Compound  Symmetry  System  Functional  Frequency below which heat is carried (90%) [cm-1]
Ra5P2O2  Ima2  at 300 K  ML-r²SCAN+rVV10  144
Ga3S3Sb  Cm  at 300 K  ML-r²SCAN+rVV10  91
Co2HfO6Sn  P3  at 300 K  ML-r²SCAN+U  131
melilite-type Be2Er2GeO7  -  at 300 K  ML-r²SCAN  174
Bi7F19Ga6O8  C2/m  at 300 K  ML-r²SCAN+U  209
Cr3Fe4O24P3Sr6  Fm-3m  at 300 K  ML-r²SCAN+U  222
NiO5Ti2  Cmcm  at 300 K  ML-r²SCAN+U  240
AlCu2RbS2Te2  P1  at 300 K  ML-r²SCAN  85